According to ML-r2SCAN+rVV10, Rh as a dilute alloying solute in orthorhombic P (space group Cmce, #64) has a heat of solution from its element of 0.17 eV.

According to ML-r²SCAN, the (10-1) facet of monoclinic Ag4La3Mg2 (space group C2/m, #12) has a work function of 3.10 eV.

At the ML-r²SCAN level, a-La0.7Al0.14Zn0.1Ta0.06O1.51 (remark: a learned potential made the glass) shows a static dielectric constant of 23.2.

According to ML-r²SCAN, monoclinic Al4Fe9Rh8Y7 (space group C2, #5) has a formation energy of -0.52 eV/atom.

According to ML-r²SCAN, a neutral vacancy on the O sublattice in cubic AgO3Rh (space group Pm-3m, #221) (O-rich regime) has a formation energy of 0.91 eV.

According to ML-r2SCAN+rVV10, hexagonal ordered Cs0.5K0.5Sr2Ca2YAs4 (space group P6_3/mmc, #194) has a hole mass of 0.53 m_e.

According to ML-PBEsol, Cs7BaIn14Sb9As7 (space group R-3m) has a bulk modulus of 30.7 GPa.

At the ML-r2SCAN+rVV10 level, Ni (111) bonded to ReB2 (10−10) (remark: this method failed a lab check) shows a work of separation of 4.88 J/m².